Output of a DFT surrogate for materials that may not exist (not first-principles results).

| Compound | Symmetry | Functional | Hole mass [mₑ] |
|---|---|---|---|
| orthorhombic gadolinium nickel oxide (Gd2Ni2O5) | Pnma, No. 62 | ML-r²SCAN+U | 2.3 |
| hexagonal lanthanum magnesium phosphide (LaMg3P3) | P63/mmc, No. 194 | ML-r²SCAN | 0.8 |
| tetragonal lithium barium tantalum oxide (Li2BaTa2O7) | I4/mmm, No. 139 | ML-r²SCAN | 2.8 |
| rhombohedral Co2MnV3(PO4)6 | R3, No. 146 | ML-r²SCAN+U | 18 |
| rhombohedral strontium calcium indium bromide (SrCaIn2Br6) | R3, No. 146 | ML-r²SCAN+rVV10 | 3 |
| monoclinic strontium hafnium selenide (Sr2HfSe4) | P21/m, No. 11 | ML-r²SCAN+rVV10 | 0.9 |
| orthorhombic SiAs2O5 | Cmc21, No. 36 | ML-r²SCAN | 2.6 |
| LiSi2GeB11 | Pmc21 | ML-r²SCAN+rVV10 | 0.9 |
| orthorhombic cesium chromium chloride (Cs5CrCl8) | Cmmm, No. 65 | ML-r²SCAN+U+rVV10 | 13 |
| monoclinic InAsS4 | Cm, No. 8 | ML-r²SCAN+rVV10 | 1.1 |
| BaLaCoNbO6 | P1 | ML-r²SCAN+U | 6 |
| monoclinic rubidium cobalt manganese sulfide (RbCoMnS3) | P21/m, No. 11 | ML-r²SCAN | 2.8 |